To the reader: each result here is what a machine-learned model estimates the named functional would give, not a calculation or measurement. Some random noise has been added.

[ML-estimated r2SCAN] The segregation energy (final minus initial energy as the dopant leaves the semiconductor interior for the best interface site) for the TiB/Si(110) heterointerface hosting substitutional Sn on the Si site (remark: an idealized interface) is -0.19 eV.
The table lists the ML-estimated HSE06 vacancy-dopant cluster binding energy (amount by which the neutral cluster lies below all its isolated neutral parts) for a vacancy with three Se and one Sn on neighbouring lattice sites in Ge (Fd-3m) as 6.99 eV.
ML-estimated HSE06 predicts the complex binding energy (sum of the two neutral formation energies minus that of the neutral pair) for the Fe interstitial and C on the O sublattice on neighbouring sites in BeO (P63mc) to be 6.5 eV.
[ML-estimated r2SCAN] The segregation energy (final minus initial energy as the dopant leaves the semiconductor interior for the best interface site) for B on a host lattice site at the plane of contact between Cr3Ga and Si(111) (remark: an idealized interface) is about -0.58 eV.
For CuZn(110) in contact with MgO(110) (rock salt structure) across an interface containing B at 0.58 monolayer coverage (remark: not checked against measurements), ML-estimated r2SCAN gives the separation energy per unit area (after relaxation, impurity kept on the side that minimizes the energy) as about 1.71 J/m².
Going by ML-estimated HSE06, the defect-pair binding energy for one Se atom in place of a host Sb atom next to substitutional Br on the Sb site in zinc-blende GaSb (remark: all defects neutral) should be 0.6 eV.
The ML-estimated HSE06 pairing energy (isolated neutral defects minus neutral pair, positive if bound) for an interstitial Ni atom with the Nb_i defect as its nearest neighbour in WS2 (P63/mmc) is 0.5 eV.
If you need the pair binding energy (neutral charge states, negative if unbound) for the Au-on-Si substitution paired with the Ag interstitial at nearest-neighbour distance in SiGe, ordered as zinc blende (the real alloy is random), ML-estimated HSE06 gives 1.6 eV.
In the ML-estimated r2SCAN description of Ag(111) on N-ended Ta2N(11-21) (ε-Fe2N structure) with 7.8 H atoms per square nanometre where the two meet (remark: not checked against measurements), the separation energy per unit area (after relaxation, impurity kept on the side that minimizes the energy) is 0.9 J/m2.
ML-estimated HSE06 pair binding energy for a single Bi atom replacing Ge in the first coordination shell of Sn on a host lattice site in Ge (Fd-3m) (remark: all defects neutral): 0.1 eV.
The impurity-modified work of separation obtained with ML-estimated r2SCAN for Sc(0001) on spinel-type MgAl2O4(001) with O at an areal density of 11.5 nm^-2 where the two meet (remark: not checked against measurements) is 1.39 J/m².
The short answer is that the ML-estimated r2SCAN work of separation (relaxed, with the impurity staying on whichever surface gives the lower energy) for a layer of Pd(111) on a substrate of OsO2(110) (rutile structure) with 1.2e15 atoms/cm² of O sandwiched between them (remark: not checked against measurements) is about 1.8 J/m2.
Result for a substitutional In atom at the buried interface of Al (fcc)-covered SiGe(110) (remark: an idealized interface), ML-estimated r2SCAN level, interfacial dopant segregation energy: -0.5 eV.
Next is substitutional Mn on the Ga site in the first coordination shell of the Zr_Ga substitutional defect in In0.5Ga0.5As, with In and Ga in alternate (001) planes (the real alloy is mostly random), where ML-estimated HSE06 puts the neutral complex binding energy at 0.6 eV.
ML-estimated HSE06 predicts the binding energy (neutral pair relative to its separate neutral parts, positive if bound) for a pair of adjacent defects in SiGe, ordered as zinc blende (the real alloy is random) comprising one F atom in place of a host Ge atom and a single Cd atom replacing Si to be about 2.4 eV.
The ML-estimated HSE06 prediction for the defect binding energy (pair and separate parts all uncharged, positive means bound) of Ag substituting for Si as a nearest neighbour of Ru on the Ge sublattice in SiGe, ordered as zinc blende (the real alloy is random) is 0.6 eV.
Based on ML-estimated HSE06, the defect binding energy (pair and separate parts all uncharged, positive means bound) for substitutional Cl on the O site immediately neighbouring Pt on the La sublattice in La2O3 is estimated at about 1.2 eV.
